{"formula": "tetragonal K2HgSiSe4", "sg": "I-42m", "xc": "ML-r2SCAN+rVV10", "electron mass (in the ab plane) [m_e]": 0.4}
{"formula": "rhombohedral Pb8MnSn6O21", "sg": "R-3c", "xc": "ML-r2SCAN+U", "electron mass (in the ab plane) [m_e]": 0.5}
{"formula": "hexagonal CaAl2C2", "sg": "P6_3/mmc", "xc": "ML-DFT-r2SCAN", "electron mass (in the ab plane) [m_e]": 0.3}
{"formula": "trigonal K2Ru(OH)6", "sg": "P-3", "xc": "ML-r2SCAN+rVV10", "electron mass (in the ab plane) [m_e]": 18}
{"formula": "trigonal KRbTa2Se4", "sg": "P-3m1", "xc": "ML-DFT-r2SCAN", "electron mass (in the ab plane) [m_e]": 0.7}
{"formula": "trigonal Y6Pt3S14", "sg": "P3", "xc": "ML-DFT-r2SCAN", "electron mass (in the ab plane) [m_e]": 3}
{"formula": "InCo(PO4)2", "sg": "P-3m1", "xc": "ML-r2SCAN+U", "electron mass (in the ab plane) [m_e]": 8}
{"formula": "tetragonal Li4ZnCuO4", "sg": "P-42m", "xc": "ML-r2SCAN+U", "electron mass (in the ab plane) [m_e]": 5}
{"formula": "CsK2Ca2Cl7", "sg": "I4/mmm", "xc": "ML-r2SCAN+rVV10", "electron mass (in the ab plane) [m_e]": 0.4}
{"formula": "rhombohedral Tb2Mg3Si2Se10", "sg": "R-3", "xc": "ML-r2SCAN+rVV10", "electron mass (in the ab plane) [m_e]": 1.3}
{"formula": "Li2IrF6", "sg": "P-3m1", "xc": "ML-DFT-r2SCAN", "electron mass (in the ab plane) [m_e]": 17}
{"formula": "hexagonal FrPtCl3", "sg": "P6_3/mmc", "xc": "ML-r2SCAN+U", "electron mass (in the ab plane) [m_e]": 4}
{"formula": "tetragonal C20H20CuF6As4P", "sg": "I-4", "xc": "ML-r2SCAN+rVV10", "electron mass (in the ab plane) [m_e]": 2.8}
{"formula": "tetragonal NaTcO2F4", "sg": "P-42_1m", "xc": "ML-r2SCAN+rVV10", "electron mass (in the ab plane) [m_e]": 21}
{"formula": "Gd4Ni3O8", "sg": "I4/mmm", "xc": "ML-r2SCAN+U", "electron mass (in the ab plane) [m_e]": 1.1}
{"formula": "hexagonal YTlO3", "sg": "P6_3/mmc", "xc": "ML-DFT-r2SCAN", "electron mass (in the ab plane) [m_e]": 0.3}
{"formula": "trigonal PbBe15O16", "sg": "P3", "xc": "ML-DFT-r2SCAN", "electron mass (in the ab plane) [m_e]": 1.1}
{"formula": "trigonal BiCoF6", "sg": "P-31c", "xc": "ML-DFT-r2SCAN", "electron mass (in the ab plane) [m_e]": 33}
{"formula": "trigonal CsHgInCl6", "sg": "P312", "xc": "ML-r2SCAN+rVV10", "electron mass (in the ab plane) [m_e]": 0.8}
{"formula": "trigonal BaZnW2O8", "sg": "P-3m1", "xc": "ML-DFT-r2SCAN", "electron mass (in the ab plane) [m_e]": 3}
{"formula": "trigonal MgHfWO6", "sg": "P-31c", "xc": "ML-DFT-r2SCAN", "electron mass (in the ab plane) [m_e]": 2.0}
{"formula": "tetragonal Cs7O2BrF2", "sg": "I4/mmm", "xc": "ML-r2SCAN+rVV10", "electron mass (in the ab plane) [m_e]": 0.4}
{"formula": "rhombohedral Rb4Y3NpS8", "sg": "R-3m", "xc": "ML-r2SCAN+rVV10", "electron mass (in the ab plane) [m_e]": 0.5}
{"formula": "BaRaS2", "sg": "P4/nmm", "xc": "ML-r2SCAN+rVV10", "electron mass (in the ab plane) [m_e]": 0.4}
{"formula": "TlBiCu2F6", "sg": "R-3", "xc": "ML-r2SCAN+rVV10", "electron mass (in the ab plane) [m_e]": 0.8}
{"formula": "Ac2ZrN2S2", "sg": "I4/mmm", "xc": "ML-DFT-r2SCAN", "electron mass (in the ab plane) [m_e]": 0.24}
{"formula": "SrBa2Al6O12", "sg": "P-6", "xc": "ML-DFT-r2SCAN", "electron mass (in the ab plane) [m_e]": 0.7}
{"formula": "tetragonal BaSr3Bi2O", "sg": "I4mm", "xc": "ML-r2SCAN+rVV10", "electron mass (in the ab plane) [m_e]": 0.16}
{"formula": "rhombohedral ZnCdFe4O8", "sg": "R3m", "xc": "ML-r2SCAN+U", "electron mass (in the ab plane) [m_e]": 1.9}
{"formula": "CaMnMo2O8", "sg": "I-4m2", "xc": "ML-r2SCAN+U", "electron mass (in the ab plane) [m_e]": 1.5}
{"formula": "hexagonal CaMg2Sc6O12", "sg": "P-6", "xc": "ML-DFT-r2SCAN", "electron mass (in the ab plane) [m_e]": 2.2}
{"formula": "rhombohedral CsLuSe2", "sg": "R-3m", "xc": "ML-r2SCAN+rVV10", "electron mass (in the ab plane) [m_e]": 0.4}